Surrogate-model predictions

Formula  Space group  Case  Method  Result
rutile SnO2  -  C_Sn-Ta_Sn pair  surrogate HSE06  binding energy at E_F = mid-gap 0.51 eV
cubic CdTe  -  B_Cd substitutional defect and a single Sr atom replacing Cd on neighbouring sites  surrogate HSE06  defect-pair binding energy for B_Cd(+1) + Sr_Cd(0) → B_Cd–Sr_Cd(+1) 0.24 eV
4H-SiC  -  Ga on C's site next to N on Si's site  estimated HSE06  association energy for Ga_C(-1) + N_Si(+1) → Ga_C–N_Si(0) 2.52 eV
wurtzite AlN  P63mc  Mn substituting for Al as a nearest neighbour of Ge at a site normally held by Al  ML-predicted HSE06  defect-pair binding energy for Ge_Al(+1) + Mn_Al(0) → Ge_Al–Mn_Al(+1) 0.06 eV
molybdenite (MoS2)  P63/mmc  Ca on the Mo sublattice paired with an extra C atom between lattice sites at nearest-neighbour distance  ML-estimated HSE06  binding energy of the 0 complex 2.29 eV
zinc-blende GaAs  -  substitutional phosphorus on the gallium sublattice next to a chlorine atom at an interstitial site  ML-predicted HSE06  energy released by the reaction P_Ga(0) + Cl_i(-1) → P_Ga–Cl_i(-1) 0.92 eV
silicon  -  extra, interstitial Li atom paired with interstitial Li  ML-HSE06  binding energy in the neutral charge state -0.03 eV
rutile TiO2  -  interstitial Ti beside Fe replacing a Ti atom  estimated HSE06  fixed-charge binding energy (q = 0) 0.93 eV
wurtzite BeO  P63mc  substitutional Re on the Be site directly beside Ga substituting for O  ML-estimated HSE06  complex binding energy for total charge -2 3.45 eV
monoclinic HfO2  -  nearest-neighbour configuration of the N interstitial and In occupying one Hf site  ML-HSE06  binding energy of the complex formed via In_Hf(-1) + N_i(+3) → In_Hf–N_i(+2) 1.35 eV
In0.5Ga0.5As, with In and Ga in alternate (001) planes (the real alloy is mostly random)  -  beryllium in place of one gallium atom next to silicon at an arsenic site  ML-predicted HSE06  binding energy for E_F pinned at the valence band's top -0.02 eV
sapphire (Al2O3)  -  substitutional Te on the O site next to the Ni_i defect  estimated HSE06  association energy for Te_O(+2) + Ni_i(+3) → Te_O–Ni_i(+5) -1.27 eV
zinc-blende SiGe  F-43m  Sn on Ge's site next to interstitial Ni, an ordered alloy  ML-estimated HSE06  fixed-charge binding energy for Sn_Ge(0) + Ni_i(0) → Sn_Ge–Ni_i(0) 0.07 eV
α-quartz SiO2  P3221  Fe on Si's site next to interstitial Cu  surrogate HSE06  stabilization energy of the pair in Fe_Si(-1) + Cu_i(-1) → Fe_Si–Cu_i(-2) -0.22 eV
Si2N2O  Cmc21  S substituting for O directly beside N at a site normally held by O  ML-predicted HSE06  energy released by the reaction N_O(+1) + S_O(+1) → N_O–S_O(+2) 1.2 eV
zinc-blende InP  F-43m  phosphorus in place of one indium atom beside arsenic substituting for indium  ML-estimated HSE06  E_B (neutral) 0.57 eV